1. ZnS0.3125Te0.6875/In0.125Al0.875P on InP(110): ML-HSE06 with spin–orbit coupling (remark: this method failed a lab check) hole barrier from the first layer into the second 0.3 eV
2. CsVF3 [R3m]: ML-r2SCAN+U bulk modulus 55 GPa
3. Bi2Te3 monolayer/Tl(10-10): ML-r2SCAN+rVV10 with HSE06 band edges (remark: this method failed a lab check) electron barrier -0.8 eV
4. AlSiOxNy glass (Al:Si = 81:19, O:N = 57:43): ML-r2SCAN+rVV10 (remark: a learned potential made the glass) formation energy -2.3 eV/atom
5. Ba2Ge2Bi [Cmmm, no. 65]: ML-r2SCAN+rVV10 plasma frequency 3.2 eV
6. CsAuBr2 [R-3m, no. 166]: ML-r2SCAN+rVV10, averaged at 300 K mean hole mass 2.9 mₑ
7. PbCO3 [Pnma], Al on Pb's site, in the growth that favours it most: ML-r2SCAN with HSE06 band edges (remark: further charges may be stable) formation energy with Fermi level in mid gap 1.6 eV
8. junction between Al0.625In0.375As and Al0.5625In0.4375As, pseudomorphic on InP(001): ML-HSE06 with spin–orbit coupling (remark: this method failed a lab check) electron barrier from the first layer into the second -0.1 eV
9. Y5RhAg4 [P4/mmm]: ML-r2SCAN meta-GGA formation energy -0.4 eV/atom
10. Zn2AlSiPSe4 [C222, no. 21], (011) surface: ML-r2SCAN meta-GGA ionization potential 5.8 eV
11. Hf2Pd3Hg [P4mm, no. 99], (110) surface: an ML model of the study of adsorption in HSE06 (starting from r2SCAN+rVV10's structures) adsorption energy of O by HSE06 -1.2 eV
12. BaLa5P6 [C2/m], Ba and La on each other's sites, charge: 0: ML-r2SCAN meta-GGA energy to exchange two nearby atoms 0.1 eV
13. SrCa3Si4F24 [P-1, no. 2]: ML-HSE06 hybrid DFT electronic permittivity 2.0
14. TiGeF6 [P1, no. 1], (211) surface: ML-r2SCAN meta-GGA ionization potential 8.7 eV
15. InS [Pnma]: ML-r2SCAN meta-GGA bulk modulus 30 GPa
16. Na2PtO2(001)/AlInN2(100) [wurtzite (11-20)] interface: ML-r2SCAN+rVV10 with HSE06 band edges valence offset (film less substrate) -0.7 eV
17. Fe3Si2 [P43212]: ML-r2SCAN meta-GGA formation energy -0.2 eV/atom
18. SrPrCo4P4 [P4/mmm, no. 123]: ML-r2SCAN meta-GGA plasma frequency 3.9 eV
19. KYS2 [R-3m], (10-14) surface: ML-r2SCAN+rVV10 ionization potential 5.0 eV
20. AlN [F-43m], Mg on Al's site: ML-HSE06 hybrid DFT (remark: further charges may be stable) transition level above valence band (0/-1) 0.8 eV
21. amorphous Al47Ni46Hf7 oxide: ML-r2SCAN meta-GGA (remark: a learned potential made the glass) static dielectric constant 11
22. SiS2 [P21/c, no. 14], aluminum atom occupying a silicon lattice site (Al_Si), in the growth that favours it most: ML-r2SCAN with HSE06 band edges (remark: further charges may be stable) formation energy with Fermi level in mid gap 0.2 eV
23. Rh2HgIn2S5 [Cm], In vacancy, in the growth that favours it most: ML-r2SCAN with HSE06 band edges (remark: further charges may be stable) formation energy with Fermi level in mid gap 1.5 eV
24. Ge0.82Ta0.15Ti0.03O2.075 glass: ML-r2SCAN meta-GGA (remark: a learned potential made the glass) formation energy -2.3 eV/atom